Estimates, from a fitted model

# ML-estimated workfunction [eV]; ML-estimated shear modulus [GPa]; ML-estimated linear thermal expansion coefficient [10⁻⁶/K]; ML-estimated heat of formation [eV per atom]
Li-Ni compound Li$_{0.95}$Ni$_{0.05}$: 2.9 4.80 41.1 0.02
Yb2CuO4: 5.0 60 10.9 -2.85
B2Cl3H5OSn: 4.8 5.5 28.6 -0.77
K2SeI6: 5.1 5.7 41.7 -0.69
Rb$_5$Si$_3$H$_2$C: 2.3 8.2 29.8 -0.15
ZrH$_6$CNCl$_3$: 5.0 8.4 25.9 -0.86
magnesium zinc silicide Mg$_{1.9}$Zn$_{0.1}$Si: 4.2 45.4 13.5 -0.22
Zn-Nb-Rh compound Zn$_6$Nb$_2$Rh$_3$: 4.4 63 11.3 -0.38
CsZn2As2: 2.8 23.2 24.0 -0.47
SiH$_6$CBr$_3$N: 4.8 4.94 31.2 -0.55
tetragonal Dy-Y compound Dy$_{0.96}$Y$_{0.04}$ (No. 139): 3.2 24.4 10.1 -0.05
lanthanum ytterbium magnesium selenide La$_2$Yb$_2$MgSe$_7$: 4.3 28.4 12.6 -2.02
PrCo2O4: 4.6 58 10.7 -2.18
Cs2SeI6: 5.0 5.7 45.2 -0.77
Ga0.96Sn0.04: 4.3 25.6 20.0 -0.04
orthorhombic As$_2$CH$_5$I$_3$Sn (No. 38): 4.7 5.8 24.8 -0.12